Neural-network predictions for known or invented materials:

[ML-r2SCAN+rVV10] melt-quenched amorphous Te-As-S-Ge (36 at.% As, 16 at.% S and 7 at.% Ge, balance Te) (remark: a learned potential made the glass): mass density = 4.83 g cm⁻³
[ML-r2SCAN+rVV10] amorphous Ge35Se39Ba26 (remark: a learned potential made the glass): mass density = 4.99 g cm⁻³
[ML-r2SCAN+rVV10] melt-quenched amorphous Te-Ge-Si-Sb (18 at.% Ge, 12 at.% Si and 5 at.% Sb, balance Te) (remark: a learned potential made the glass): mass density = 5.08 g cm⁻³
[ML-r2SCAN+rVV10] melt-quenched amorphous Sb-Se (36 at.% Se, balance Sb) (remark: a learned potential made the glass): mass density = 5.73 g cm⁻³
[ML-r2SCAN+rVV10] melt-quenched amorphous aluminum lead silicon oxide (Pb/(Al+Pb+Si) = 0.3, Si/(Al+Pb+Si) = 0.12) (remark: a learned potential made the glass): mass density = 4.94 g cm⁻³
[ML-r2SCAN+rVV10] amorphous Mg46P37La17 oxide (remark: a learned potential made the glass): mass density = 3.69 g cm⁻³
[ML-r2SCAN+rVV10] amorphous Hf54Y31Zr15 oxide (remark: a learned potential made the glass): mass density = 7.61 g cm⁻³
[ML-r2SCAN+rVV10] melt-quenched amorphous tin zinc gallium oxide (Zn/(Sn+Zn+Ga) = 0.2, Ga/(Sn+Zn+Ga) = 0.06) (remark: a learned potential made the glass): mass density = 6.40 g cm⁻³
[ML-r2SCAN+rVV10] melt-quenched amorphous aluminum zirconium lutetium oxide (Zr/(Al+Zr+Lu) = 0.3, Lu/(Al+Zr+Lu) = 0.06) (remark: a learned potential made the glass): mass density = 4.41 g cm⁻³
[ML-r2SCAN+rVV10] melt-quenched amorphous hafnium boron potassium oxide (Hf₀.₈B₀.₁₃K₀.₀₇O₁.₈₃) (remark: a learned potential made the glass): mass density = 8.36 g cm⁻³
[ML-r2SCAN+rVV10] amorphous In61Te39 (remark: a learned potential made the glass): mass density = 6.12 g cm⁻³
[ML-r2SCAN+rVV10] melt-quenched amorphous tantalum bismuth lutetium lanthanum oxide (Bi/(Ta+Bi+Lu+La) = 0.31, Lu/(Ta+Bi+Lu+La) = 0.08, La/(Ta+Bi+Lu+La) = 0.06) (remark: a learned potential made the glass): mass density = 8.18 g cm⁻³
[ML-r2SCAN+rVV10] melt-quenched amorphous zirconium silicon lanthanum aluminum oxide (Si/(Zr+Si+La+Al) = 0.13, La/(Zr+Si+La+Al) = 0.09, Al/(Zr+Si+La+Al) = 0.08) (remark: a learned potential made the glass): mass density = 5.05 g cm⁻³
[ML-r2SCAN+rVV10] melt-quenched amorphous Te-Al (15 at.% Al, balance Te) (remark: a learned potential made the glass): mass density = 5.34 g cm⁻³
[ML-r2SCAN+rVV10] melt-quenched amorphous As-Sb-La-Se (20 at.% Sb, 13 at.% La and 13 at.% Se, balance As) (remark: a learned potential made the glass): mass density = 5.54 g cm⁻³
[ML-r2SCAN+rVV10] melt-quenched amorphous Ti-doped HfO₂ (4 cation % Ti) (remark: a learned potential made the glass): mass density = 9.34 g cm⁻³
[ML-r2SCAN+rVV10] melt-quenched amorphous titanium lanthanum zirconium barium oxide (La/(Ti+La+Zr+Ba) = 0.35, Zr/(Ti+La+Zr+Ba) = 0.17, Ba/(Ti+La+Zr+Ba) = 0.12) (remark: a learned potential made the glass): mass density = 5.26 g cm⁻³
[ML-r2SCAN+rVV10] melt-quenched amorphous magnesium lutetium boron oxide (Lu/(Mg+Lu+B) = 0.21, B/(Mg+Lu+B) = 0.08) (remark: a learned potential made the glass): mass density = 4.70 g cm⁻³
[ML-DFT-r2SCAN] a-Co-Ta-B (21 at.% Ta and 15 at.% B, balance Co) (remark: a learned potential made the glass): mass density = 11.32 g cm⁻³
[ML-r2SCAN+rVV10] melt-quenched amorphous Sb-Te-W (32 at.% Te and 15 at.% W, balance Sb) (remark: a learned potential made the glass): mass density = 6.76 g cm⁻³
[ML-r2SCAN+rVV10] melt-quenched amorphous Te-Ga-Si-Sb (20 at.% Ga, 17 at.% Si and 10 at.% Sb, balance Te) (remark: a learned potential made the glass): mass density = 4.97 g cm⁻³
[ML-r2SCAN+rVV10] melt-quenched amorphous yttrium strontium oxide (Y₀.₉₄Sr₀.₀₆O₁.₄₇) (remark: a learned potential made the glass): mass density = 5.02 g cm⁻³
[ML-r2SCAN+rVV10] melt-quenched amorphous silicon yttrium oxide (Si₀.₈₅Y₀.₁₅O₁.₉₂₅) (remark: a learned potential made the glass): mass density = 2.68 g cm⁻³
[ML-r2SCAN+rVV10] amorphous Ta53Pb29Al18 oxide (remark: a learned potential made the glass): mass density = 7.32 g cm⁻³